Surrogate-model predictions for real and hypothetical materials (not simulated directly)

Q: What does ML-r2SCAN meta-GGA give for a (120) slab of CuLiO4H4Cl (P4/n) (from the bulk band edges)?
A: The valence band maximum below the vacuum level is 6.1 eV.

Task: estimate the ML-HSE06 hybrid DFT result for a (110) slab of potassium ruthenium oxide K4RuO4 (P-1) (from the bulk band edges).
Answer: valence band maximum below the vacuum level 3.1 eV

Task: estimate the ML-HSE06 hybrid DFT result for the (010) surface of Rb2SnTe4 (Pnma) (from the bulk band edges).
Answer: valence band maximum below the vacuum level 4.6 eV

Q: What does ML-r2SCAN+rVV10 give for a (001) slab of lithium thallium chloride LiTlCl4 (P21/c) (from the bulk band edges)?
A: The valence band maximum below the vacuum level is 8.4 eV.

Q: What does ML-HSE06 hybrid DFT give for a (111) slab of SnBa2PO6 (P21/c) (from the bulk band edges)?
A: The valence band maximum below the vacuum level is 5.0 eV.

Q: What does ML-HSE06 hybrid DFT give for a (11-20) slab of nickel gallium telluride NiGa2Te4 (P-3m1) (from the bulk band edges)?
A: The valence band maximum below the vacuum level is 5.1 eV.

Task: estimate the ML-r2SCAN meta-GGA result for a (210) slab of beryllium tin phosphide BeSnP2 (P-4m2) (from the bulk band edges).
Answer: valence band maximum below the vacuum level 5.3 eV

Q: What does ML-r2SCAN meta-GGA give for a (011) slab of strontium gallium fluoride SrGaF5 (C2/c) (from the bulk band edges)?
A: The valence band maximum below the vacuum level is 9.2 eV.

Q: What does ML-HSE06 hybrid DFT give for a (01-2) slab of Cs5InAg2H18RuRh2 (P-1) (from the bulk band edges)?
A: The valence band maximum below the vacuum level is 4.5 eV.

Task: estimate the ML-HSE06 hybrid DFT result for a (001) slab of lithium chromium niobium oxide Li4CrNbO6 (C2) (from the bulk band edges).
Answer: valence band maximum below the vacuum level 5.0 eV

Task: estimate the ML-r2SCAN+rVV10 result for the (10-12) surface of CaMg2Sb2 (P-3m1) (from the bulk band edges).
Answer: valence band maximum below the vacuum level 4.1 eV

Q: What does ML-r2SCAN meta-GGA give for a (11-20) slab of Ca6P2SCl2O2 (R3) (from the bulk band edges)?
A: The valence band maximum below the vacuum level is 3.0 eV.